Approximate values from a learned model (not first-principles results):

CuMoO4 (space group Pbcn), interstitial Cu by ML-r²SCAN with HSE06 band edges (remark: further charges may be stable) => charge-state transition level (+/0) referenced to the VBM 2.65 eV
Mg$_{2}$Cu/Ga$_{2}$AsP (110) interface by ML-r²SCAN => interfacial energy γ 0.33 J m-2